{"compound": "Sc3Au3Cr", "space_group": "Fd-3m", "method": "ML-r²SCAN", "remark": "without LO-TO splitting", "maximum zone-center phonon frequency (no LO-TO splitting) [cm⁻¹]": 245}